# Output of a DFT surrogate for real and hypothetical materials

Task: estimate the ML-r²SCAN+rVV10 result for Fm-3m Xe(100) on Ibam V6Si5(010) (remark: this method failed a lab check).
Answer: W_sep 0.22 J/m^2

Q: What does ML-r²SCAN+U give for RbCoF4 in C2/m?
A: The m_h* is 16.9 m_0.

Task: estimate the ML-DFT (r2SCAN) result for a (211)-oriented Ca2LiSi2 surface in P4/mbm, no. 127.
Answer: E_surf 0.81 J/m^2

Task: estimate the ML-r²SCAN+rVV10 with HSE06 band edges result for Pm-3m RuAl(100) on Fd-3m MgIn2S4(100) (remark: this method failed a lab check).
Answer: n-SBH 0.48 eV